Output of a DFT surrogate for known or invented materials (not calculations)

We ran ML-r2SCAN+rVV10 on La8SbTe2As2P3 [No. 69] and found that its v_m is 2.88 km/s.
We ran ML-r2SCAN on Zn4TlTi2TaTb5 [No. 35] and found that its v_m is 2.21 km/s.
When Al6Cr2Fe2Si [P-62c] is calculated with ML-r2SCAN, the v_m is 4.79 km/s.
When Bi2Ge2O7 [Cmce] is calculated with ML-r2SCAN, the v_m is 2.81 km/s.
When Zn4O3F9 [P1] is calculated with ML-r2SCAN+U, the v_m is 2.48 km/s.
When intermetallic AlNb2Mo5 [No. 139] is calculated with ML-r2SCAN, the v_m is 3.54 km/s.
We ran ML-r2SCAN+U on Mg7Th2O11 (magnesium thorium oxide) [No. 129] and found that its v_m is 4.29 km/s.
When Hf6Ti3Mn3SiC6 [R3m] is calculated with ML-r2SCAN, the v_m is 3.90 km/s.
We ran ML-r2SCAN on intermetallic HfZr2Sc [No. 123] and found that its v_m is 2.56 km/s.
We ran ML-r2SCAN on intermetallic Ho3Cu6Sn5 [No. 71] and found that its v_m is 2.64 km/s.
When Ca2CoPtO5 [Cmc21] is calculated with ML-r2SCAN+U, the v_m is 3.07 km/s.
We ran ML-r2SCAN+rVV10 on C18H30Cu6N4O18S2 [No. 2] and found that its v_m is 2.51 km/s.
When intermetallic NdOs4Sn12 [No. 204] is calculated with ML-r2SCAN, the v_m is 2.36 km/s.
We ran ML-r2SCAN on intermetallic Hf7Bi2 [No. 189] and found that its v_m is 1.97 km/s.
We ran ML-r2SCAN on SrPdAgN2 (strontium palladium silver nitride) [No. 148] and found that its v_m is 2.51 km/s.
When Ag2In3Zn4CaF23 [No. 2] is calculated with ML-r2SCAN, the v_m is 2.44 km/s.